Estimates, from a fitted model

Columns: ML-estimated Debye temperature [kelvins]; ML-estimated hardness [HV]
DyCuGe is 336, 364
Sr2Mn4CrSb6 is 226, 269
Cd-Pb compound CdPb2 is 104, 45.1
SrMgSi is 370, 332
Sr2Fe3(AsS)2 is 287, 375
strontium manganese gallium phosphide Sr6Mn6GaP9 is 320, 434
niobium iron boride NbFe2B2 is 662, 1870
ClSi2Ta (Fm-3m) is 310, 624